Within ML-r2SCAN with HSE06's shift, amorphous 69TiO₂·31BaO (remark: a learned potential made the glass; this method failed a lab check) is found to have a predicted Tauc gap of 4.39 eV. amorphous 29.9Al₂O₃·49.4TiO₂·20.8SiO₂ was studied in ML-r2SCAN with HSE06's shift (remark: a learned potential made the glass; this method failed a lab check), where its predicted Tauc gap equals 4.32 eV. Within ML-r2SCAN with HSE06's shift, amorphous Ge₃₃Sb₃₁Se₃₆ (remark: a learned potential made the glass; this method failed a lab check) is found to have a predicted Tauc gap of 0.47 eV. Within ML-r2SCAN with HSE06's shift, amorphous In₇₉Si₂₁ (remark: a learned potential made the glass; this method failed a lab check) is found to have a predicted Tauc gap of 0.87 eV. Within ML-r2SCAN with HSE06's shift, amorphous Sn₆₇Ge₃₃ (remark: a learned potential made the glass; this method failed a lab check) is found to have a predicted Tauc gap of 0.27 eV. amorphous 62.9ZrO₂·28.9SiO₂·3.1Ta₂O₅·5.2HfO₂ was studied in ML-r2SCAN with HSE06's shift (remark: a learned potential made the glass; this method failed a lab check), where its predicted Tauc gap equals 5.24 eV. Within ML-r2SCAN with HSE06's shift, amorphous Al₀.₅₃W₀.₄₇O₀.₈₈₂N₀.₈₈₂ (remark: a learned potential made the glass; this method failed a lab check) is found to have a predicted Tauc gap of 3.29 eV. Within ML-r2SCAN with HSE06's shift, amorphous 74Ta₂O₅·26Lu₂O₃ (remark: a learned potential made the glass; this method failed a lab check) is found to have a predicted Tauc gap of 4.77 eV. amorphous 33.3La₂O₃·45TiO₂·19.4Ta₂O₅·2.3Nb₂O₅ was studied in ML-r2SCAN with HSE06's shift (remark: a learned potential made the glass; this method failed a lab check), where its predicted Tauc gap equals 4.59 eV. Within ML-r2SCAN with HSE06's shift, amorphous Ni95Zr5 oxynitride with 13% N (remark: a learned potential made the glass; this method failed a lab check) is found to have a predicted Tauc gap of 3.50 eV. Within ML-r2SCAN with HSE06's shift, amorphous Si₀.₅₅La₀.₄₅O₁.₀₈N₀.₄₆₃ (remark: a learned potential made the glass; this method failed a lab check) is found to have a predicted Tauc gap of 4.43 eV. Within ML-r2SCAN with HSE06's shift, amorphous 39.9Sc₂O₃·44.8SiO₂·15.4ZnO (remark: a learned potential made the glass; this method failed a lab check) is found to have a predicted Tauc gap of 5.72 eV.